Neural-network predictions for possibly hypothetical materials (not first-principles results).

amorphous Ti65Sr23Si12 oxide by ML-r2SCAN (remark: a learned potential made the glass) => energy of formation (E<sub>form</sub>) -3.06 eV/atom
amorphous As65Ta35 oxynitride with 8% N by ML-r2SCAN (remark: a learned potential made the glass) => energy of formation (E<sub>form</sub>) -2.16 eV/atom
non-crystalline Mg-La-O (cation ratio Mg:La = 85:15) by ML-r2SCAN (remark: a learned potential made the glass) => energy of formation (E<sub>form</sub>) -2.86 eV/atom
non-crystalline tantalum aluminum lanthanum oxide (Ta<sub>0.41</sub>Al<sub>0.33</sub>La<sub>0.26</sub>O<sub>1.91</sub>) by ML-r2SCAN (remark: a learned potential made the glass) => energy of formation (E<sub>form</sub>) -3.24 eV/atom
non-crystalline (Ga<sub>0.52</sub>Sc<sub>0.48</sub>)<sub>2</sub>O<sub>3</sub> by ML-r2SCAN (remark: a learned potential made the glass) => energy of formation (E<sub>form</sub>) -2.86 eV/atom
amorphous Si49Cd46Ti5 oxynitride with 22% N by ML-r2SCAN (remark: a learned potential made the glass) => energy of formation (E<sub>form</sub>) -2.11 eV/atom
non-crystalline aluminum magnesium silicon oxide (Al<sub>0.44</sub>Mg<sub>0.4</sub>Si<sub>0.16</sub>O<sub>1.38</sub>) by ML-r2SCAN (remark: a learned potential made the glass) => energy of formation (E<sub>form</sub>) -3.00 eV/atom
non-crystalline S-Ge-Sb (13 at.% Ge and 13 at.% Sb, balance S) by ML-r2SCAN+D3 (remark: a learned potential made the glass) => energy of formation (E<sub>form</sub>) -0.13 eV/atom